Estimates for ideal, clean interfaces

the PbWO₄(001) (scheelite structure)–Au(001) interface was studied in surrogate r²SCAN+rVV10 (remark: this method failed a lab check: a work of adhesion's change between two substrates), where its interfacial cleavage energy equals 0.59 J/m2.
Within surrogate r²SCAN+rVV10, Ti₂GaN(0001)/Nb₃Pt(110) is found to have a work of separation (WoS) of 5.06 J/m2.
Within surrogate r²SCAN+rVV10, MgGeO₃(110)/NaI(100) is found to have a work of separation (WoS) of 0.37 J/m2.
Fm-3m DyH2(111) on P4/mmm CuAu(101) was studied in surrogate r²SCAN+rVV10, where its work of separation (WoS) equals 2.24 J/m2.
the TiO2-terminated BaTiO₃(001) (cubic perovskite structure)–Ni(111) interface was studied in surrogate r²SCAN+rVV10 (remark: this method failed a lab check: a work of adhesion's change between two substrates), where its interfacial cleavage energy equals 1.8 J/m2.
P4/mmm BaNb4O6(100) on F-43m VFeSb(100) was studied in surrogate r²SCAN+rVV10 (remark: this method failed a lab check: work of separation), where its work of separation (WoS) equals 2.76 J/m2.
Within surrogate r²SCAN+rVV10, Co₂Si(001)/Ca₄Sb₂O(001) (remark: this method failed a lab check: work of separation) is found to have a work of separation (WoS) of 1.58 J/m2.
TaSe₃(001)/BaPd(010) was studied in surrogate r²SCAN+rVV10, where its work of separation (WoS) equals 1.28 J/m2.
V₈N(110)/FeCo(110) was studied in surrogate r²SCAN+rVV10, where its work of separation (WoS) equals 5.07 J/m2.
MoN(112̄0)/CdP₂(100) was studied in surrogate r²SCAN+rVV10 (remark: this method failed a lab check: work of separation), where its work of separation (WoS) equals 2.08 J/m2.
Within surrogate r²SCAN+rVV10, hexagonal La(0001)/TaSb₂(101̄) is found to have a work of separation (WoS) of 2.39 J/m2.
P213 RhSi(110) on Pnma NdScO3(100) was studied in surrogate r²SCAN+rVV10 (remark: this method failed a lab check: work of separation), where its work of separation (WoS) equals 1.55 J/m2.
Within surrogate r²SCAN+rVV10, LaSe(100)/MgTiO₃(0001) (remark: this method failed a lab check: work of separation) is found to have a work of separation (WoS) of 1.5 J/m2.
Within surrogate r²SCAN+rVV10, Ti₅Te₄(110)/As₂SO₆(001) (remark: this method failed a lab check: work of separation) is found to have a work of separation (WoS) of 0.52 J/m2.
Fd-3m YNi2(110) on P21/m TaSe3(10-2) was studied in surrogate r²SCAN+rVV10, where its work of separation (WoS) equals 2.22 J/m2.
Within surrogate r²SCAN+rVV10, ZnGeP₂(101)/Zn₂V₂O₇(110) is found to have a work of separation (WoS) of 0.61 J/m2.
Im-3m Na(110) on P-3m1 CaMg2Bi2(10-11) was studied in surrogate r²SCAN+rVV10 (remark: this method failed a lab check: work of separation), where its work of separation (WoS) equals 0.42 J/m2.
RuSb₂(101)/SnO₂(100) was studied in surrogate r²SCAN+rVV10, where its work of separation (WoS) equals 1.08 J/m2.
YPt₃(100)/BaSnO₃(100) was studied in surrogate r²SCAN+rVV10 (remark: this method failed a lab check: work of separation), where its work of separation (WoS) equals 3.24 J/m2.
Within surrogate r²SCAN+rVV10, PrCd(111)/YbPd(111) is found to have a work of separation (WoS) of 2.56 J/m2.
I-4 Cu2ZnSnS4(001) on Pna21 ZnGeN2(010) was studied in surrogate r²SCAN+rVV10, where its work of separation (WoS) equals 1.41 J/m2.
Within surrogate r²SCAN+rVV10, HoS(100)/SrTl(110) is found to have a work of separation (WoS) of 1.06 J/m2.
Nb₄AlC₃(0001)/Ta₅B₆(010) was studied in surrogate r²SCAN+rVV10, where its work of separation (WoS) equals 5.98 J/m2.
Within surrogate r²SCAN+rVV10, MgCu₂(110)/Ag(110) is found to have a work of separation (WoS) of 2.8 J/m2.
Ti₆O(0001)/AuZn(110) was studied in surrogate r²SCAN+rVV10, where its work of separation (WoS) equals 3.78 J/m2.
Na₂S(111)/Sc₂O₂S(0001) was studied in surrogate r²SCAN+rVV10, where its work of separation (WoS) equals 0.32 J/m2.
PbBrF(001)/InGaO₃(112̄0) was studied in surrogate r²SCAN+rVV10, where its work of separation (WoS) equals 0.47 J/m2.
Within surrogate r²SCAN+rVV10, RbHoS₂(101̄4)/Ge(110) is found to have a work of separation (WoS) of 0.64 J/m2.
Immm Nb3B4(001) on P-3m1 Co2AlSi2(0001) was studied in surrogate r²SCAN+rVV10, where its work of separation (WoS) equals 4.35 J/m2.
Within surrogate r²SCAN+rVV10, MoP(101̄0)/NiGe(011) is found to have a work of separation (WoS) of 1.93 J/m2.
Ni₃Ge(111)/Co₂MnSn(111) was studied in surrogate r²SCAN+rVV10, where its work of separation (WoS) equals 3.93 J/m2.
Within surrogate r²SCAN+rVV10, Pm-3m Ba3SnO(100) on F-43m CuCl(100) (remark: this method failed a lab check: work of separation) is found to have a work of separation (WoS) of 1.84 J/m2.